Machine-learning estimates, not calculations

Q: What does surrogate HSE06 give for a Cu_i-Va_Si pair in α-quartz silica (remark: shallow levels aren't counted)?
A: The charge-state transition level (−1/0) referenced to the VBM is 3.44 eV.

Q: What does ML-predicted HSE06 give for a Co_i-Si_Al pair in aluminum nitride?
A: The binding energy (neutral pair from neutral constituents, energy released on pairing) is 1.43 eV.

Task: estimate the estimated HSE06 result for a Cr_i-Be_C pair in diamond (carbon) (remark: shallow levels aren't counted).
Answer: charge-state transition level (−1/0) referenced to the VBM 3.62 eV

Task: estimate the ML-HSE06 result for a Va_P-O_P pair in indium phosphide (remark: shallow levels aren't counted).
Answer: charge-state transition level (0/+2) referenced to the VBM 0.74 eV

Q: What does estimated HSE06 give for a P_Si-Ag_Si pair in silicon (remark: shallow levels aren't counted)?
A: The charge-state transition level (0/+1) referenced to the VBM is 0.31 eV.

Q: What does ML-estimated HSE06 give for Be on In's site next to Hf on In's site in bixbyite In2O3 in Ia-3?
A: The binding energy (Be_In^-1 + Hf_In^+1 ⇌ (Be_In–Hf_In)^0, energy released on pairing) is 0.52 eV.

Task: estimate the ML-predicted HSE06 result for a Ni_i-C_i pair in sinoite (disilicon dinitride oxide).
Answer: binding energy (C_i^0 + Ni_i^0 ⇌ (C_i–Ni_i)^0, energy released on pairing) 1.2 eV

Task: estimate the estimated r2SCAN result for migration of the Cd_Zr–Va_Zr pair in monoclinic zirconia (-6 charge state).
Answer: migration barrier 2.18 eV

Q: What does ML-estimated HSE06 give for a Re_Hf-Ba_Hf pair in monoclinic hafnium oxide in P2_1/c, monoclinic?
A: The binding energy (neutral pair from neutral constituents, energy released on pairing) is 4.42 eV.

Task: estimate the surrogate HSE06 result for a S_As-Li_Ga pair in gallium arsenide.
Answer: binding energy (Li_Ga^-2 + S_As^+1 ⇌ (Li_Ga–S_As)^-1, energy released on pairing) 1.18 eV

Q: What does estimated HSE06 give for a Na_Zr-Ga_Zr pair in HZO in Pc, monoclinic (ordered alloy structure)?
A: The binding energy (Ga_Zr^-1 + Na_Zr^0 ⇌ (Ga_Zr–Na_Zr)^-1, energy released on pairing) is 0.97 eV.

Task: estimate the ML-predicted HSE06 result for Be on In's site next to a vacancy of Ga in InGaZnO4 in P2/m (an ordered alloy) (remark: shallow levels aren't counted).
Answer: charge-state transition level (−1/0) referenced to the VBM 1.19 eV